amorphous BaSiON (24.7 at.% Ba, 21.9 at.% Si, 23.5 at.% O and 29.9 at.% N) by ML-r2SCAN with HSE06's shift (remark: a learned potential made the glass; this method failed a lab check) → predicted Tauc optical gap 3.22 eV
AlAs0.125P0.875/AlAs0.3125P0.6875 on Al0.625In0.375P(110) by ML-HSE06 + SOC (remark: this method failed a lab check) → conduction band offset ΔE$_c$ (positive if lower in AlAs$_{0.125}$P$_{0.875}$) 0.06 eV
CsAgCdCl$_4$ (P2$_1$/m) by ML-r2SCAN+rVV10 → predicted bandgap 3.02 eV
amorphous Al65Si23Y12 oxynitride with 20% N by ML-r2SCAN meta-GGA (remark: a learned potential made the glass) → formation energy per atom -2.74 eV atom⁻¹
(103) LaTi$_6$Sn$_2$IrC$_3$ surface (I4mm) by ML-r2SCAN meta-GGA → electron work function 3.44 eV
Ge/Ga$_{0.8125}$Al$_{0.1875}$As heterojunction (substrate: GaAs(001)) by ML-HSE06 + SOC (remark: this method failed a lab check) → valence band offset ΔE$_v$ (positive if lower in Al$_{0.1875}$Ga$_{0.8125}$As) 0.69 eV
TaAs (Pnma) by ML-r2SCAN meta-GGA → bulk elastic modulus 177 GPa
Hf$_2$TeSe$_6$ (C2/m), missing Se atom, at the chemical potential limit most favorable to the defect by ML-r2SCAN+rVV10 with HSE06 band edges (remark: further charges may be stable) → defect formation enthalpy with the Fermi energy at midgap 1.31 eV
Sr$_2$AgPdPbW$_3$ (Amm2) by ML-r2SCAN meta-GGA → plasma energy 2.73 eV
NbRh$_4$Sc$_3$ (P4/mmm) by ML-r2SCAN meta-GGA → formation energy -0.89 eV atom⁻¹
Ti$_6$CuPd$_5$ (Immm) by ML-r2SCAN meta-GGA → predicted bandgap 0.00 eV
C$_{10}$H$_{12}$Bi$_8$Se$_2$Zn (C2/c) by ML-r2SCAN+rVV10 → bulk elastic modulus 21.5 GPa
U$_3$Cu$_3$Mg$_4$ (I$\bar{4}$3d) by ML-r2SCAN meta-GGA → formation energy 0.06 eV atom⁻¹
TaC on InGaAs2(001) by ML-r2SCAN meta-GGA → specific interfacial energy 1.28 J m-2
GaSb$_{0.875}$As$_{0.125}$/MgTe$_{0.6875}$Se$_{0.3125}$ heterojunction (substrate: GaSb(001)) by ML-HSE06 + SOC (remark: this method failed a lab check) → conduction band offset ΔE$_c$ (positive if lower in GaAs$_{0.125}$Sb$_{0.875}$) 0.78 eV
HfO$_2$ (P2$_1$/c), Hf interstitial by ML-r2SCAN with HSE06 band edges (remark: further charges may be stable) → E(+/0) - E$_{VBM}$ 4.72 eV